Estimates from a network trained on simulations for possibly hypothetical materials (not calculations).

[ML-r2SCAN+rVV10] Fr2U3S6 (C2/m): incompressibility = 36.7 GPa